Approximate values: calculated results with some random noise added.

Property: transition level above valence band (+3/+1); system: an oxygen monovacancy paired with a hafnium-for-gallium substitution in beta-Ga₂O₃ (C2/m, no. 12) (remark: Hf_Ga–v_O(+3) has rearranged away from the named sites); approximate PBE0 value: about 3.10 eV.
If approximate DFT (r2SCAN) is used for migration of the antimony interstitial in rutile SnO₂ (P4₂/mnm, no. 136, 5+ charge state) (remark: In r2SCAN a form with the displaced host atom further from the guest, or the host further rearranged, lies up to 0.4 eV below the lowest compact form), the resulting migration barrier (along [0 0 1]) is 1.78 eV.
Using approximate r²SCAN with HSE06 band edges, we find that the hole barrier for HfSi₂ deposited on CdZnTe₂(001) (remark: this method failed a lab check: a barrier's change between two contacts on one III–V crystal; this method failed a lab check: a barrier's change between two nitrides or other such compounds on Si or Ge) is about 0.75 eV.
Method: approximate r²SCAN+rVV10; property: work of separation; structure: cubic LaPd₃(100)/rhombohedral Cs₂O(0001) (remark: this method failed a lab check: work of separation); value: about 0.35 J/m².
Within the approximate DFT (r2SCAN) approximation, the migration barrier (in all three dimensions) for migration of the cobalt interstitial in GaSb (1+ charge state, unpaired electrons: 2) (remark: The search reached its limit of time before it had tried every likely hop, so a lower path is likelier than usual) takes the value 0.61 eV.
Using approximate PBE0, we find that the transition level above valence band (+3/+2) for Cl on O's site next to a vacancy of O in α-Al2O3 (R-3c) is 3.9 eV.
For a silicon-for-indium substitution paired with a nitrogen-for-oxygen substitution in c-In₂O₃ (remark: the host may rearrange around N_O–Si_In(+2)), the metastable transition level above valence band (+2/+1) at the approximate DFT (r2SCAN) level of theory is 0.42 eV.
In this work, the segregation energy (from the interior of GaN) for interfacial N-site Te in the Al₀.₂₅Ga₀.₇₅N/GaN(0001) heterostructure (2.85×10¹⁴ per cm²) at the approximate hybrid DFT (HSE06) level is -0.10 eV.
Approximate hybrid DFT (HSE06) predicts the binding energy (positive if they attract) (between neutral defects) for a fluorine-for-oxygen substitution paired with a boron-for-magnesium substitution in MgO (remark: B_Mg–F_O can rearrange into a lower defect) to be 1.75 eV.
